ML-r2SCAN+rVV10 with HSE06 band edges gives Er on Zn's site in Zn4TeSe3 (P-43m) (in the growth that favours it most) (remark: further charges may be stable) a defect formation energy at mid-gap of 1.17 eV.
ML-r2SCAN with HSE06 band edges gives a tellurium substitutional on oxygen in monoclinic Rb$_2$Bi$_2$(SeO$_3$)$_3$F$_2$ (Cm) (under the most favorable growth conditions for the defect) (remark: further charges may be stable) a defect formation energy at mid-gap of 3.58 eV.
ML-r2SCAN+rVV10 with HSE06 band edges predicts that a tellurium substitutional on sulfur in rhombohedral hafnium disulphide (R-3m) (under the most favorable growth conditions for the defect) (remark: further charges may be stable) has a defect formation energy at mid-gap of 0.57 eV.
ML-r2SCAN with HSE06 band edges predicts that Mg on Sr's site in SrO (P63mc) (in the growth that favours it most) (remark: further charges may be stable) has a defect formation energy at mid-gap of 0.70 eV.
ML-r2SCAN with HSE06 band edges predicts that W on V's site in Zn4V2O9 (P21) (in the growth that favours it most) (remark: further charges may be stable) has a defect formation energy at mid-gap of -0.03 eV.
ML-r2SCAN+rVV10 with HSE06 band edges predicts that antisite selenium on the tellurium sublattice in monoclinic PbTeSe$_3$ (P2$_1$/c) (under the most favorable growth conditions for the defect) (remark: further charges may be stable) has a defect formation energy at mid-gap of -0.02 eV.
ML-r2SCAN+rVV10 with HSE06 band edges gives Ge on Te's site in TeSe2 (R-3m) (in the growth that favours it most) (remark: further charges may be stable) a defect formation energy at mid-gap of 0.18 eV.
an ML model of the study of a defect (r2SCAN, against HSE06's band edges) predicts that a strontium substitutional on gold in monoclinic zinc dicyanoaurate (C2/c) (remark: further charges may be stable) has an energy of formation of the defect with the Fermi energy at the gap centre, in the growth limit that favours it of 2.10 eV.
ML-r2SCAN with HSE06 band edges predicts that N on O's site in SiO2 (Pnma) (in the growth that favours it most) (remark: further charges may be stable) has a defect formation energy at mid-gap of 1.88 eV.
ML-r2SCAN with HSE06 band edges gives a copper substitutional on indium in orthorhombic indium titanate (Pnma) (under the most favorable growth conditions for the defect) (remark: further charges may be stable) a defect formation energy at mid-gap of 1.35 eV.
ML-r2SCAN with HSE06 band edges gives a nitrogen substitutional on oxygen in triclinic NdMoO$_4$Br (P-1) (under the most favorable growth conditions for the defect) (remark: further charges may be stable) a defect formation energy at mid-gap of 2.23 eV.
ML-r2SCAN with HSE06 band edges gives Zr vacancy in ZrPt3Se3O17 (P21/c) (in the growth that favours it most) (remark: further charges may be stable) a defect formation energy at mid-gap of 5.07 eV.